Surrogate-model predictions for possibly hypothetical materials (not first-principles results).

When Al at the Si position (Al_Si) in O₈SiZr₃ in I-42m (in the growth that favours it most) is calculated with ML-r2SCAN with HSE06 band edges (remark: further charges may be stable), the formation energy for E_F in the middle of the band gap is -0.30 eV.

When Ga at an interstitial site (Gaᵢ) in Be₂Mg₂S₅Zn in I-4m2 is calculated with an ML model of the study of a defect (r2SCAN+rVV10, against HSE06's band edges) (remark: further charges may be stable), the energy of formation of the defect with the Fermi energy at the gap centre, in the growth limit that favours it is 3.13 eV.

We ran ML-r2SCAN with HSE06 band edges on H at an interstitial site (Hᵢ) in CdO₆V₂ in C2/m (in the growth that favours it most) (remark: further charges may be stable) and found that its formation energy for E_F in the middle of the band gap is -0.25 eV.

When As at the O position (As_O) in benitoite-type BaO₉Si₄ (in the growth that favours it most) is calculated with ML-r2SCAN with HSE06 band edges (remark: further charges may be stable), the formation energy for E_F in the middle of the band gap is 3.73 eV.

We ran ML-r2SCAN with HSE06 band edges on N on Se's site in PtSnSe in Pca21 (in the growth that favours it most) (remark: further charges may be stable) and found that its formation energy for E_F in the middle of the band gap is 4.27 eV.

When Ca at the Tm position (Ca_Tm) in S₃Tm₂ in P2₁/m is calculated with an ML model of the study of a defect (r2SCAN, against HSE06's band edges, with one trapped carrier's self-interaction removed) (remark: further charges may be stable), the energy of formation of the defect with the Fermi energy at the gap centre, in the growth limit that favours it is 0.28 eV.

We ran an ML model of the study of a defect (r2SCAN, against HSE06's band edges) on N on O's site in AgTeO3 in P21/m (remark: further charges may be stable) and found that its energy of formation of the defect with the Fermi energy at the gap centre, in the growth limit that favours it is 3.92 eV.

We ran ML-r2SCAN with HSE06 band edges on P on Si's site in BaSiO3 in P-1 (in the growth that favours it most) (remark: further charges may be stable) and found that its formation energy for E_F in the middle of the band gap is 0.05 eV.

We ran ML-r2SCAN with HSE06 band edges on C on Te's site in K9Hg5TlTe5 in I-4 (in the growth that favours it most) (remark: further charges may be stable) and found that its formation energy for E_F in the middle of the band gap is 5.09 eV.

When a Zn-on-Ba antisite (Zn_Ba) in Ba₂O₃Zn in Immm (in the growth that favours it most) is calculated with ML-r2SCAN with HSE06 band edges (remark: further charges may be stable), the formation energy for E_F in the middle of the band gap is 1.87 eV.

We ran an ML model of the study of a defect (r2SCAN+rVV10, against HSE06's band edges) on interstitial Li in K5Sc2Ga3P10S35 in C2 (remark: further charges may be stable) and found that its energy of formation of the defect with the Fermi energy at the gap centre, in the growth limit that favours it is 0.69 eV.

We ran ML-r2SCAN with HSE06 band edges on interstitial O in Na4Li4HfTiO8 in P-1 (in the growth that favours it most) (remark: further charges may be stable) and found that its formation energy for E_F in the middle of the band gap is 1.63 eV.

We ran ML-r2SCAN with HSE06 band edges on a W-on-Tm antisite (W_Tm) in O₁₂SmTmW₃ in Pbcn (in the growth that favours it most) (remark: further charges may be stable) and found that its formation energy for E_F in the middle of the band gap is 1.34 eV.

When S at the Cl position (S_Cl) in Cl₈GaPa in I-4 is calculated with an ML model of the study of a defect (r2SCAN+rVV10, against HSE06's band edges) (remark: further charges may be stable), the energy of formation of the defect with the Fermi energy at the gap centre, in the growth limit that favours it is 1.44 eV.

When N on Se's site in Ag3SbSe2S2 in C2 (in the growth that favours it most) is calculated with ML-r2SCAN+rVV10 with HSE06 band edges (remark: further charges may be stable), the formation energy for E_F in the middle of the band gap is 3.82 eV.

When a Ca monovacancy (V_Ca) in NZP-type CaO₂₄P₆Zr₄ (in the growth that favours it most) is calculated with ML-r2SCAN with HSE06 band edges (remark: further charges may be stable), the formation energy for E_F in the middle of the band gap is -0.09 eV.

When W on Nb's site in CsNbB2O6 in Pmn21 (in the growth that favours it most) is calculated with ML-r2SCAN with HSE06 band edges (remark: further charges may be stable), the formation energy for E_F in the middle of the band gap is -1.23 eV.

When Al at the Ni position (Al_Ni) in NiO₂ in P-3m1 is calculated with an ML model of the study of a defect (r2SCAN+rVV10, against HSE06's band edges) (remark: further charges may be stable), the energy of formation of the defect with the Fermi energy at the gap centre, in the growth limit that favours it is 1.50 eV.

We ran ML-r2SCAN with HSE06 band edges on La at the Ca position (La_Ca) in Ba₂CaO₆W in I4/m (in the growth that favours it most) (remark: further charges may be stable) and found that its formation energy for E_F in the middle of the band gap is -1.23 eV.

We ran an ML model of the study of a defect (r2SCAN, against HSE06's band edges) on Si at the As position (Si_As) in AsN₄Y₃ in I-43m (remark: further charges may be stable) and found that its energy of formation of the defect with the Fermi energy at the gap centre, in the growth limit that favours it is 1.87 eV.

When N at the Te position (N_Te) in CdCu₂S₂SiTe₂ in Fmm2 (in the growth that favours it most) is calculated with ML-r2SCAN with HSE06 band edges (remark: further charges may be stable), the formation energy for E_F in the middle of the band gap is 2.62 eV.

When Ni at an interstitial site (Niᵢ) in Hg₂MoO₈W in Pc is calculated with an ML model of the study of a defect (r2SCAN, against HSE06's band edges) (remark: further charges may be stable), the energy of formation of the defect with the Fermi energy at the gap centre, in the growth limit that favours it is 0.37 eV.

We ran ML-r2SCAN with HSE06 band edges on Cr at the Si position (Cr_Si) in Ba₆Ca₂O₆Si₁₉ in Pnma (in the growth that favours it most) (remark: further charges may be stable) and found that its formation energy for E_F in the middle of the band gap is 1.87 eV.

We ran ML-r2SCAN with HSE06 band edges on interstitial Ra in Ra3HfF10 in Cmcm (in the growth that favours it most) (remark: further charges may be stable) and found that its formation energy for E_F in the middle of the band gap is 0.44 eV.